Task: estimate the ML-r²SCAN result for Lu5 Ru2 [Cmcm].
Answer: free-carrier plasma frequency 2.11 eV

Q: What does ML-r²SCAN give for Ir4 Rh4 Sn5 Zn2 Zr2 [P-3m1]?
A: The free-carrier plasma frequency is 3.59 eV.

Q: What does ML-r²SCAN give for Hf3 O1 S6 Ta1 Ti1 [P-3m1]?
A: The free-carrier plasma frequency is 2.28 eV.

Task: estimate the ML-r²SCAN+rVV10 result for C1 La2 N2 Ru1 [Immm].
Answer: free-carrier plasma frequency 3.25 eV

Q: What does ML-r²SCAN give for Ag4 Y3 [Immm]?
A: The free-carrier plasma frequency is 3.75 eV.

Q: What does ML-r²SCAN give for Ge3 Mg1 Ni4 Sr2 [P-4m2]?
A: The free-carrier plasma frequency is 4.06 eV.

Q: What does ML-r²SCAN give for Pd2Pt2Ge3 [Cmcm]?
A: The free-carrier plasma frequency is 4.20 eV.

Task: estimate the ML-r²SCAN result for MgZr4Ru5 [P2/m].
Answer: free-carrier plasma frequency 4.64 eV

Task: estimate the ML-r²SCAN result for Al1 Fe1 Mg1 Rh1 [F-43m].
Answer: free-carrier plasma frequency 3.97 eV

Task: estimate the ML-r²SCAN result for Ge5 In1 Sb2 [Immm].
Answer: free-carrier plasma frequency 5.17 eV

Task: estimate the ML-r²SCAN result for Sc12 Si2 Sn5 Te5 [R3m].
Answer: free-carrier plasma frequency 1.55 eV

Q: What does ML-r²SCAN give for Bi6 K2 Sc3 Zr1 [C2/m]?
A: The free-carrier plasma frequency is 2.68 eV.

Task: estimate the ML-r²SCAN result for ordered Ba0.25Ca0.75Y [P4/mmm].
Answer: free-carrier plasma frequency 1.78 eV

Task: estimate the ML-r²SCAN result for Cr2 Ge1 [P31m].
Answer: free-carrier plasma frequency 1.89 eV

Task: estimate the ML-r²SCAN result for B4 Fe2 Nb1 [Immm].
Answer: free-carrier plasma frequency 3.30 eV

Task: estimate the ML-r²SCAN result for Ag3 Al2 Pd9 Y10 [P4mm].
Answer: free-carrier plasma frequency 3.76 eV

Task: estimate the ML-r²SCAN result for Au3 Ba4 [I-43d].
Answer: free-carrier plasma frequency 2.01 eV

Q: What does ML-r²SCAN give for Ca1 Co4 Cr2 Ga14 Ge2 [Amm2]?
A: The free-carrier plasma frequency is 2.18 eV.

Task: estimate the ML-r²SCAN result for ordered Ba2LaSn4.5Ge1.5Pd6 [P2/m].
Answer: free-carrier plasma frequency 3.47 eV

Q: What does ML-r²SCAN give for Cu17 La25 Ni6 Zn18 [P6/mmm]?
A: The free-carrier plasma frequency is 2.19 eV.

Q: What does ML-r²SCAN+rVV10 give for Ca3ScTe4 [Cmmm]?
A: The free-carrier plasma frequency is 2.81 eV.

Task: estimate the ML-r²SCAN result for Ga7 Sn6 Y4 [Im-3m].
Answer: free-carrier plasma frequency 4.46 eV

Q: What does ML-r²SCAN give for B1 Co2 Nb2 P5 Y1 [P-4m2]?
A: The free-carrier plasma frequency is 3.11 eV.

Task: estimate the ML-r²SCAN result for Ga1 Mg2 Sr1 [Im-3m].
Answer: free-carrier plasma frequency 4.40 eV